Estimated by a model fitted to DFT

According to ML-r²SCAN+rVV10, a titanium disilicide (010) (Fddd)/tantalum nitride (101̄0) (P6̄m2) junction has a work of separation of 2.1 J/m2.
At the ML-r²SCAN+rVV10 level, Fm-3m TaN(100) on P42/mnm TiO2(110) (remark: this method failed a lab check: work of separation) shows a work of separation of 1.92 J/m2.
According to ML-r²SCAN+rVV10, a tantalum nitride (101̄1) (P6̄2m)/tetrapalladium sulfide (001) (P4̄2₁c) junction has a work of separation of 3.34 J/m2.
At the ML-r²SCAN+rVV10 level, a Co₂MnGa(110) (Fm3̄m)/Bi₂Al₄O₉(100) (Pbam) junction (remark: this method failed a lab check: work of separation) shows a work of separation of 0.7 J/m2.
At the ML-r²SCAN+rVV10 level, Ca(001) on Al-ended Ta2AlC(0001) (211 MAX structure) (remark: this method has passed no lab check, and failed one on pairs that react) shows a work of separation of 1.83 J/m2.
According to ML-r²SCAN+rVV10, a tantalum(110) (Im3̄m)/BaNbO₃(100) (Pm3̄m) junction has a work of separation of 2.92 J/m2.
At the ML-r²SCAN+rVV10 level, a calcium iodide (0001) (P3̄m1)/sodium fluoride (100) (Fm3̄m) junction shows a work of separation of 0.16 J/m2.
According to ML-r²SCAN+rVV10, a gold(100) (Fm3̄m)/strontium hydride bromide (001) (P4/nmm) junction (remark: this method failed a lab check: work of separation) has a work of separation of 0.45 J/m2.
According to ML-r²SCAN+rVV10, CuZn(110) on a niobium carbide (110) substrate (remark: this method has passed no lab check, and failed one on pairs that react) has a work of separation of 3.02 J/m2.
At the ML-r²SCAN+rVV10 level, platinum(111) on a niobium disilicide (0001) substrate (remark: this method has passed no lab check, and failed one on pairs that react) shows a work of separation of 4.39 J/m2.
According to ML-r²SCAN+rVV10, a molybdenum(110) (Im3̄m)/Zr₂N₂S(0001) (P6₃/mmc) junction (remark: this method failed a lab check: work of separation) has a work of separation of 3.12 J/m2.
According to ML-r²SCAN+rVV10, a thorium monotelluride (100) (Pm3̄m)/bismuth oxyiodide (001) (P4/nmm) junction (remark: this method failed a lab check: work of separation) has a work of separation of 1.45 J/m2.
According to ML-r²SCAN+rVV10, a silver aluminate (101̄0) (P6₃/mmc)/cobalt(II) oxide (100) (Fm3̄m) junction has a work of separation of 1.1 J/m2.
At the ML-r²SCAN+rVV10 level, a TiIr₃(100) (Pm3̄m)/lithium orthotantalate (001) (C2/c) junction (remark: this method failed a lab check: work of separation) shows a work of separation of 1.57 J/m2.
At the ML-r²SCAN+rVV10 level, a ScPt(110) (Pm3̄m)/zirconium disilicide (001) (Cmcm) junction shows a work of separation of 2.49 J/m2.
According to ML-r²SCAN+rVV10, F-43m ScNiBi(110) on P-43m Cu3TaS4(110) has a work of separation of 1.23 J/m2.